Task: estimate the ML-r2SCAN+U result for W4Nb4GaCs3O24(1-11) surface (space group P1).
Answer: surface energy 0.6 J/m2

Q: What does ML-HSE06 hybrid DFT give for BiAl3O6 (space group P21/m)?
A: The electronic permittivity is 3.9.

Task: estimate the ML-r2SCAN+rVV10 result for amorphous (K2O)0.89(La2O3)0.11 (remark: a learned potential made the glass).
Answer: density 3.4 g/cm³

Task: estimate the ML-r2SCAN meta-GGA result for TiTa3Pt2 (space group Fmm2).
Answer: shear modulus 85 GPa

Q: What does ML-r2SCAN meta-GGA give for In2MgSiN4 (space group P4/mnc) (remark: without LO-TO splitting)?
A: The highest zone-center phonon frequency is 863 cm-1.

Task: estimate the ML-r2SCAN meta-GGA result for amorphous Ge17Sb23Te24Se36 (at.%) (remark: a learned potential made the glass).
Answer: static dielectric constant 24

Task: estimate the ML-r2SCAN meta-GGA result for NiSnS (space group Pca21) (remark: without LO-TO splitting).
Answer: highest zone-center phonon frequency 325 cm-1

Q: What does ML-r2SCAN meta-GGA give for Bi2ReTl4K2F19 (space group Pc)?
A: The hole mass is 10 m_e.

Task: estimate the ML-r2SCAN+rVV10 result for Rb3AsSe3 (space group P213) (remark: without LO-TO splitting).
Answer: highest zone-center phonon frequency 247 cm-1

Task: estimate the ML-r2SCAN+rVV10 result for amorphous (ZnO)0.849(Ga2O3)0.075(HfO2)0.075 (remark: a learned potential made the glass).
Answer: formation energy -1.8 eV/atom

Task: estimate the ML-r2SCAN+rVV10 result for amorphous (TiO2)0.81(Ta2O5)0.143(Lu2O3)0.048 (remark: a learned potential made the glass).
Answer: Young's modulus 112 GPa

Q: What does ML-r2SCAN+rVV10 give for the CuAu(101)–ε-TaN-type tantalum nitride (11−20) interface (remark: this method failed a lab check)?
A: The work of separation is 1.7 J/m².

Q: What does ML-r2SCAN+D3 give for amorphous Ga16As15S69 (at.%) (remark: a learned potential made the glass)?
A: The formation energy is -0.2 eV/atom.

Task: estimate the ML-r2SCAN meta-GGA result for Ga6La (space group I41/amd).
Answer: plasma frequency 4.3 eV

Task: estimate the ML-r2SCAN+rVV10 result for the orthorhombic gadolinium scandate (001)/tetragonal Ta2Se(001) interface (remark: this method failed a lab check).
Answer: work of separation 0.6 J/m²

Task: estimate the ML-r2SCAN meta-GGA result for an AuCu3/gallium nitride (000-1) Schottky junction.
Answer: interface energy 1.5 J/m²

Q: What does ML-r2SCAN meta-GGA give for Ti2Cs3S2Br7 (space group Cmcm)?
A: The formation energy is -1.7 eV/atom.

Q: What does ML-r2SCAN+rVV10 give for amorphous Si0.75Mg0.25O1.36N0.26 (remark: a learned potential made the glass)?
A: The density is 2.6 g/cm³.

Q: What does ML-r2SCAN+rVV10 with HSE06 band edges give for tetragonal AgLaOS(102) covered by rock-salt niobium nitride (100) (remark: this method failed a lab check)?
A: The electron barrier is 0.3 eV.

Q: What does ML-r2SCAN meta-GGA give for amorphous (SiO2)0.529(Ta2O5)0.235(Al2O3)0.213(La2O3)0.022 (remark: a learned potential made the glass)?
A: The formation energy is -3.0 eV/atom.

Q: What does ML-r2SCAN meta-GGA give for Al6Pt4Sr (space group P-6m2)?
A: The plasma frequency is 4.9 eV.

Q: What does ML-r2SCAN+rVV10 with HSE06 band edges give for the lead(001)–Hf-terminated strontium hafnate (010) interface?
A: The electron barrier is 2.5 eV.

Task: estimate the ML-r2SCAN meta-GGA result for amorphous Si43Mg29Ta28 oxide (remark: a learned potential made the glass).
Answer: estimated gap with tail states 4.0 eV

Q: What does ML-r2SCAN meta-GGA give for NaZn(CO3)(OH) (space group Pc)?
A: The mean electron effective mass is 0.5 m_e.